Calculated results with some random noise added

crystal	space group	system	theory	remark	result
tetragonal SnO	-	nearest-neighbour configuration of the In_Sn substitutional defect and the In_Sn substitutional defect	approximate HSE06	-	transition level for 0/-1 relative to the VBM 0 eV
bulk hexagonal BN	-	Be substituting for B in the first coordination shell of substitutional C on the N site	approximate HSE06	-	position of the -1/-2 level above the VBM 3.43 eV
beta-Si3N4	P63/m	complex of a C atom occupying a N site and C replacing a Si atom	approximate HSE06	-	(0/-1) level measured from the valence band maximum 2.16 eV
Hf0.5Zr0.5O2 in hafnia's polar orthorhombic form, with Hf and Zr in alternate (001) planes	-	Sr in place of one Hf atom beside Mg replacing a Hf atom	approximate HSE06	the host may rearrange around Mg_Hf–Sr_Hf(+1)	location of ε(+1/0) above the valence band edge 0.84 eV